# A fitted model's guesses for possibly hypothetical materials

* ZnO(10-10)–ZrRh3 interface: ML-r²SCAN interfacial energy γ 0.12 J/m2
* ZnO(0001)–Nb3Ga interface: ML-r²SCAN interfacial energy γ -1.49 J/m2
* NbB on Ge(001): ML-r²SCAN interfacial energy γ 1.64 J/m2
* CoSn2 on ZnO(000-1): ML-r²SCAN interfacial energy γ 0.75 J/m2
* SiGe(100)–Nb3Ga2 interface: ML-r²SCAN interfacial energy γ 0.91 J/m2
* ZrGe on AlN(10-10): ML-r²SCAN interfacial energy γ 2.08 J/m2
* AlN(000-1)–NiSi interface: ML-r²SCAN interfacial energy γ 2.07 J/m2
* 4H-SiC(0001)–ScCo interface: ML-r²SCAN interfacial energy γ 1.52 J/m2
* ZnO(0001)–Mo3Os interface: ML-r²SCAN interfacial energy γ 0.78 J/m2
* NbCrN on N-terminated diamond(001): ML-r²SCAN interfacial energy γ 1.47 J/m2
* ZnSe(001)–Rh interface: ML-r²SCAN interfacial energy γ 1.26 J/m2
* H-terminated diamond(110)–YGa interface: ML-r²SCAN interfacial energy γ 0.22 J/m2